Calculated results with some random noise added

## NiSi [No. 62], Ru–vacancy pair moving on the Ni sublattice, orthorhombic
approximate r2SCAN meta-GGA results
migration energy along [1 0 0]: 3.22 eV